Estimates, from a fitted model

For each compound: ML-estimated formation energy [eV/atom]; ML-estimated atomic volume [Å^3]; ML-estimated Debye temperature [K]
MgZn = -0.12 17.87 350
NaSe3 = -0.48 26.6 180
K3PrZnTe2Se2 = -1.40 33.0 170
Sr(HO)2 = -2.01 11.96 340
ZrWO5 (C2/c) = -2.84 13.18 390
potassium hexachloroplumbate(IV) (K2PbCl6) (P2_1/c) = -1.51 28.8 150
ordered Si0.8Sn0.2 = 0.02 22.5 440
ordered Cs1.5K0.5MoO4 = -2.24 21.3 200
caesium metaphosphate (CsPO3) = -2.58 18.75 230
Mg3Pd8 = -0.49 15.17 280
GaH3 = 0.17 13.24 260
Ni2Bi2O5 = -1.23 12.73 310
germanium antimonide (GeSb) = -0.02 26.3 220
Sr2AlBrN2 = -1.54 20.4 310
Mn1.66Co0.018Ge0.002Sn = -0.10 17.37 300
barium ozonide (BaO6) = -0.81 15.70 220
CsLaO2 = -2.86 21.2 270
SmOF = -4.18 14.15 390
SeO4 = -0.20 16.18 190
GeOs3O6 = -1.08 10.78 400
TeO6C2I2 = -0.94 19.29 180
Sr4SiN4 (P2_1/c) = -1.08 17.90 330
GaHBrN (Pnma) = -0.69 16.98 260
Mg17In12 (I-43m) = -0.13 23.4 230